Estimates for ideal, clean interfaces

When a film of Sr2Nb5O9(001) on ScPd3(111) is calculated with surrogate r2SCAN+rVV10, the separation work is 1.67 J/m².

When a film of YAg(100) on rhombohedral Ga2O3(01-12) is calculated with surrogate r2SCAN+rVV10 (remark: this method failed a lab check: work of separation), the separation work is 3.47 J/m².

When Pm-3m Pd3Sn(111) on P4mm PbTiO3(100) is calculated with surrogate r2SCAN+rVV10 (remark: this method failed a lab check: work of separation), the separation work is 1.01 J/m².

When Al(001)/CaWO4(001) is calculated with surrogate r2SCAN+rVV10 (remark: this method failed a lab check: a work of adhesion's change between two substrates), the ideal work of separation (W_sep) is 0.55 J/m².